Estimated by a model fitted to DFT

Task: estimate the estimated DFT-r2SCAN result for Co migration by the interstitial mechanism in HfO2 [P21/c] (monoclinic, charge +1).
Answer: migration barrier 2.96 eV

Task: estimate the ML-estimated DFT-r2SCAN result for Ni migration by the vacancy mechanism in Al2O3 [R-3c] (corundum, on Al's site, paired with a vacancy of Al, charge -4).
Answer: migration barrier 2.34 eV

Q: What does ML-estimated DFT-HSE06 give for P on C's site next to a vacancy of Si in 4H-SiC [P63mc]?
A: The binding energy of the complex (neutral defects, positive = bound) is 4.29 eV.

Task: estimate the ML-estimated DFT-HSE06 result for Ag on C's site next to interstitial Li in C [Fd-3m].
Answer: binding energy of the complex ((Ag_C-Li_i) (q = 0) from Ag_C (q = -1) + Li_i (q = +1), positive = bound) 3.71 eV

Q: What does estimated DFT-HSE06 give for the Cu_In–Mg_In center in cubic In2O3 (remark: shallow levels aren't counted)?
A: The acceptor level (0/−) above Ev is 1.21 eV.

Task: estimate the surrogate DFT-HSE06 result for interstitial Cr next to interstitial Na in diamond cubic Si [Fd-3m].
Answer: binding energy of the complex ((Cr_i-Na_i) (q = +2) from Cr_i (q = +1) + Na_i (q = +1), positive = bound) -0.18 eV

Q: What does ML-estimated DFT-HSE06 give for the P_N–Zr_Ga center in alpha-GaN?
A: The binding energy of the complex (neutral defects, positive = bound) is -0.21 eV.

Q: What does ML-predicted DFT-HSE06 give for the Fe_In–Ti_In center in ZnGaInO4 [P2/m] (ordered arrangement of the alloy atoms)?
A: The binding energy of the complex ((Fe_In-Ti_In) (q = +2) from Fe_In (q = +1) + Ti_In (q = +1), positive = bound) is -0.19 eV.

Task: estimate the ML-predicted DFT-HSE06 result for the In_Zr–N_O center in monoclinic ZrO2 [P21/c].
Answer: binding energy of the complex ((In_Zr-N_O) (q = +1) from In_Zr (q = -1) + N_O (q = +2), positive = bound) 0.83 eV

Q: What does estimated DFT-HSE06 give for C on O's site next to a vacancy of Si in HfSiO4 [I41/amd] (remark: shallow levels aren't counted)?
A: The transition level (6+/5+) below Ec is 6.91 eV.

Q: What does ML-estimated DFT-HSE06 give for the Y_Al–Cl_i center in wurtzite AlN?
A: The binding energy of the complex (Fermi level at the conduction band minimum, positive = bound) is 0.65 eV.

Q: What does estimated DFT-HSE06 give for Co migration by the interstitial mechanism in Y2O3 [Ia-3] (bixbyite, charge +3)?
A: The migration barrier is 1.7 eV.